ML estimates for real and hypothetical materials.

With ML-r2SCAN, we obtain for Mg3Zr30ZnCu2 (Immm) a plasma frequency of 2.11 eV. Calculations on BaAg10Zn2 (Fmmm) with ML-r2SCAN yield a plasma frequency of 5.02 eV. With ML-r2SCAN, we obtain for Sr5NiAg4 (P4/mmm) a plasma frequency of 4.52 eV. With ML-r²SCAN+rVV10, we obtain for YScSiTe (Cmcm) a plasma frequency of 2.37 eV. With ML-r2SCAN, we obtain for Ni4Pd5Cu (P4/mmm) a plasma frequency of 5.98 eV. Calculations on ThPd4Pt4 (I4/mmm) with ML-r2SCAN yield a plasma frequency of 4.73 eV. With ML-r2SCAN, we obtain for Cu2TiSn (P4/mmm) a plasma frequency of 3.23 eV. Calculations on NaCl-type dysprosium antimonide with ML-r2SCAN yield a plasma energy in r2SCAN of 2.42 eV. Calculations on Mg2CrIr6 (P-3m1) with ML-r2SCAN yield a plasma frequency of 3.52 eV. Calculations on La3RuTe2 (I4/mmm) with ML-r²SCAN+rVV10 yield a plasma frequency of 2.91 eV. With ML-r2SCAN, we obtain for Sc8CuGa2 (C2/m) a plasma frequency of 1.51 eV. With ML-r2SCAN, we obtain for Ti3Ga3Ag8Ir2PtRh (P-62m) a plasma frequency of 2.98 eV. Calculations on ErPtRh (P63/mmc) with ML-r2SCAN yield a plasma frequency of 3.75 eV. Calculations on Ta4Nb2W3 (I4/mmm) with ML-r2SCAN yield a plasma frequency of 7.04 eV. With ML-r2SCAN, we obtain for Sr2Pd3Ga4Ge (P-4m2) a plasma frequency of 4.45 eV. With ML-r2SCAN, we obtain for Ir3Cd2P (P4132) a plasma frequency of 2.13 eV. With ML-r²SCAN, from the Fermi surface, we obtain for NpIn6Bi2Te13 (R3m) a mean plasma frequency of 1.04 eV. With ML-r2SCAN, we obtain for PdAs2 (R3m) a plasma frequency of 2.28 eV. With ML-r²SCAN+rVV10, we obtain for CaInBi (Pnma) a plasma frequency of 1.88 eV. Calculations on BaRhIn4 (Pmma) with ML-r2SCAN yield a plasma frequency of 3.46 eV. Calculations on RhSi3Se6 (Cmmm) with ML-r²SCAN+rVV10 yield a plasma frequency of 2.11 eV. Calculations on La5IrSn2 (Pbam) with ML-r2SCAN yield a plasma frequency of 1.79 eV. With ML-r2SCAN, we obtain for Tc3P (I-42m) a plasma frequency of 1.93 eV. Calculations on ZrIn4N5 (I-4) with ML-r²SCAN+rVV10, from the Fermi surface yield a mean plasma frequency of 2.51 eV.